Within an ML model of a dielectric-dependent hybrid + SOC, the β-(In0.25Ga0.75)2O3/β-AlGaO3 interface, pseudomorphic on β-Ga2O3(010) (remark: this method failed a lab check) is found to have a valence-band offset (β-In0.5Ga1.5O3 minus β-AlGaO3) of 0.04 eV.
Within an ML model of a dielectric-dependent hybrid + SOC, the K0.5Na0.5SbO3/SrTi0.75Ge0.25O3 interface, pseudomorphic on La0.5Y0.5Ga0.25Sc0.75O3(001) (remark: this method failed a lab check) is found to have a valence-band offset (K0.5Na0.5SbO3 minus SrTi0.75Ge0.25O3) of -0.80 eV.